Surrogate-model predictions

Crystal, Functional, Remark, Work of separation [J/m²]
MAX-phase Ti2AlN(0001) deposited on hexagonal ZnS(0001)A, estimated r²SCAN+rVV10, this method failed a lab check: work of separation, 2.21
monoclinic Al2O3(100) deposited on tetragonal BaHfN2(001), estimated r²SCAN+rVV10, -, 0.69